Surrogate-model predictions

- Ti$_{2}$Se(100)/Ta(110) interface: ML-r²SCAN+rVV10 work of separation per unit area 3.85 J/m²
- CsHgF$_{3}$(100)/LaBO$_{3}$(101) interface: ML-r²SCAN+rVV10 work of separation per unit area 1.07 J/m²
- NiSi$_{2}$(111)/LaSb(100) interface: ML-r²SCAN+rVV10 work of separation per unit area 1.33 J/m²
- Im-3m W(100) on I4/mcm KN3(001): ML-r²SCAN+rVV10 (remark: this method failed a lab check: work of separation) work of separation per unit area 2.07 J/m²
- ThN(100)/SrMg$_{2}$N$_{2}$(10$\bar{1}$1) interface: ML-r²SCAN+rVV10 (remark: this method failed a lab check: work of separation) work of separation per unit area 1.5 J/m²
- TaB$_{2}$(10$\bar{1}$1)/LiPd(0001) interface: ML-r²SCAN+rVV10 work of separation per unit area 2.84 J/m²
- NbIr$_{3}$(111)/Co$_{2}$MnGa(111) interface: ML-r²SCAN+rVV10 work of separation per unit area 5.03 J/m²
- Y$_{4}$C$_{5}$(010)/CuMnAs(001) interface: ML-r²SCAN+rVV10 work of separation per unit area 2.58 J/m²
- MgNb$_{2}$O$_{6}$(100)/MgAl$_{2}$O$_{4}$(111) interface: ML-r²SCAN+rVV10 work of separation per unit area 3.44 J/m²
- Nb(110)/PdGe(011) interface: ML-r²SCAN+rVV10 work of separation per unit area 3.25 J/m²
- KTbS$_{2}$(10$\bar{1}$4)/LiO(10$\bar{1}$0) interface: ML-r²SCAN+rVV10 work of separation per unit area 0.59 J/m²
- MnPd(101)/Pd$_{2}$B(101) interface: ML-r²SCAN+rVV10 work of separation per unit area 3 J/m²
- SrRuO$_{3}$(010)/YGe(111) interface: ML-r²SCAN+rVV10 work of separation per unit area 3.68 J/m²
- Pm-3n Mo3Si(110) on R-3m Pt2Te3(0001): ML-r²SCAN+rVV10 work of separation per unit area 2.34 J/m²
- AcOCl(001)/InP(100) interface: ML-r²SCAN+rVV10 work of separation per unit area 0.66 J/m²
- PdCu$_{3}$(100)/LaNi$_{2}$(111) interface: ML-r²SCAN+rVV10 work of separation per unit area 2.94 J/m²